Q: What does ML-r2SCAN+rVV10 give for the trigonal SrZn2P2 (0001)/tetragonal Hf3Ge2 (100) interface (remark: this method failed a lab check)?
A: The W_sep is 2.39 J/m^2.

Task: estimate the ML-r2SCAN+rVV10 result for P63/mmc Zn(0001) on Ima2 Ca2Ga2O5(010) (remark: this method failed a lab check).
Answer: W_sep 0.82 J/m^2

Q: What does ML-r2SCAN+rVV10 give for the cubic MgAl2O4 (100)/tetragonal Ca4Sb2O (001) interface (remark: this method failed a lab check)?
A: The W_sep is 1.59 J/m^2.

Q: What does ML-r2SCAN+rVV10 give for the tetragonal FePt (001)/ferroelectric orthorhombic HfO2 (210) interface (remark: this method failed a lab check)?
A: The W_sep is 1.92 J/m^2.

Task: estimate the ML-r2SCAN+rVV10 result for the cubic NiAl (110)/kagome CoSn (10-10) interface (remark: this method failed a lab check).
Answer: W_sep 2.72 J/m^2

Task: estimate the ML-r2SCAN+rVV10 result for the monoclinic In6S7 (001)/rhombohedral Sb2Te3 (0001) interface (remark: this method failed a lab check).
Answer: W_sep 0.28 J/m^2

Task: estimate the ML-r2SCAN+rVV10 result for I41/amd Sn(101) on Fm-3m NdN(100) (remark: this method failed a lab check).
Answer: W_sep 1.13 J/m^2

Q: What does ML-r2SCAN+rVV10 give for the hexagonal Ho (0001)/6H SiC (0001)B interface (remark: this method failed a lab check)?
A: The W_sep is 4.87 J/m^2.

Q: What does ML-r2SCAN+rVV10 give for Pnnm FeAs2(010) on I-42d AgInS2(101) (remark: this method failed a lab check)?
A: The W_sep is 0.80 J/m^2.

Task: estimate the ML-r2SCAN+rVV10 result for the trigonal Zr5Te6 (11-20)/palmierite-type Ba3P2O8 (0001) interface (remark: this method failed a lab check).
Answer: W_sep 0.57 J/m^2

Q: What does ML-r2SCAN+rVV10 give for the cubic Nb3Ge (110)/tetragonal TiAl3 (112) interface (remark: this method failed a lab check)?
A: The W_sep is 3.84 J/m^2.

Q: What does ML-r2SCAN+rVV10 give for I4/mmm TiH2(101) on Pm-3m BaZrO3(100) (remark: this method failed a lab check)?
A: The W_sep is 1.27 J/m^2.